Calculated results with some random noise added

approximate HSE06 predicts that a nearest-neighbor pair of a H atom at an interstitial site and a vacant O site in hafnon, HfSiO4 has a ε(-2/-3) above the valence band maximum of 5.7 eV.